Approximate values from a learned model:

Compound & Functional & Estimated first layer's gap [eV] \\
\hline
In$_{0.25}$Ga$_{0.75}$As$_{0.75}$Sb$_{0.25}$/magnesium selenide heterostructure (substrate: GaSb(110)) & ML-HSE06 + SOC & 0.19 \\
GaAs0.875P0.125/In0.5625Al0.4375As0.5625P0.4375 on GaAs(001) & ML-HSE06 + SOC & 1.4 \\
Al$_{0.1875}$Ga$_{0.8125}$As$_{0.875}$P$_{0.125}$/MgS$_{0.8125}$Se$_{0.125}$Te$_{0.0625}$ heterostructure (substrate: AlAs(110)) & ML-HSE06 + SOC & 1.6 \\
Al0.8125Ga0.1875N/In0.375Al0.625N on AlN(0001) & ML-HSE06 + SOC & 5.2 \\
InGaP (75% In)/zinc telluride heterostructure (substrate: CdTe(001)) & ML-HSE06 + SOC & 0.29 \\
gallium arsenide/ZnMgSe (50% Zn) heterostructure (substrate: GaAs(001)) & ML-HSE06 + SOC & 1.3 \\
In0.125Al0.125Ga0.75N/In0.25Ga0.75N on Al0.1875Ga0.8125N(0001) & ML-HSE06 + SOC & 2.9 \\
In0.5625Al0.1875Ga0.25As/GaAs on GaAs(001) & ML-HSE06 + SOC & 1.0 \\
GaAsSb (75% Sb)/ZnSTe (68.75% Te) heterostructure (substrate: InAs$_{0.5625}$P$_{0.4375}$(110)) & ML-HSE06 + SOC & 0.51 \\
InGaAs (31.25% In)/In$_{0.3125}$Al$_{0.6875}$As$_{0.375}$P$_{0.625}$ heterostructure (substrate: In$_{0.0625}$Ga$_{0.9375}$As(001)) & ML-HSE06 + SOC & 0.9 \\
In$_{0.1875}$Al$_{0.4375}$Ga$_{0.375}$As$_{0.375}$Sb$_{0.625}$/InGaAs (93.75% In) heterostructure (substrate: InP(001)) & ML-HSE06 + SOC & 1.1 \\
SiSn (12.5% Sn)/AlAsP (75% P) heterostructure (substrate: Ge(001)) & ML-HSE06 + SOC & 0.7 \\